Zn2Ge3C4 (P-42m) by ML-HSE06 -> mass per unit volume 6.02 g/cm^3
Ga3Pd8Mn3CaAs2 (P4/mmm, #123) by ML-r2SCAN -> mass per unit volume 8.65 g/cm^3
thallium neodymium chloride Tl5NdCl8 (I-4, #82) by ML-r2SCAN+rVV10 -> mass per unit volume 6.12 g/cm^3
TiPd2Cu9 intermetallic (P4/mmm, #123) by ML-r2SCAN -> mass per unit volume 9.3 g/cm^3
LaMg2Ga2Cu4 intermetallic (P4/mcc, #124) by ML-rev-vdW-DF2 -> mass per unit volume 6.32 g/cm^3
La6ScGa (P4/mmm) by ML-r2SCAN -> mass per unit volume 6.06 g/cm^3
BaPt2Sn (Pnma) by ML-r2SCAN -> mass per unit volume 11.1 g/cm^3
calcium iridium fluoride CaIrF5 (C2/c, #15) by ML-r2SCAN -> mass per unit volume 4.98 g/cm^3
Ag2CdSiSe3S (P-1) by ML-HSE06 -> mass per unit volume 5.19 g/cm^3
Lu4TaIr3O8 (P1) by ML-r2SCAN -> mass per unit volume 12.2 g/cm^3
Y2TaRu3 intermetallic (R-3m, #166) by ML-r2SCAN -> mass per unit volume 9.9 g/cm^3
lanthanum gallium telluride La5GaTe5 (C2/m, #12) by ML-r2SCAN+rVV10 -> mass per unit volume 5.83 g/cm^3